Surrogate-model predictions

Within estimated r2SCAN+rVV10, Sc2C (0001) with an In (110) overlayer is found to have a work of interfacial separation of 2.34 J/m2.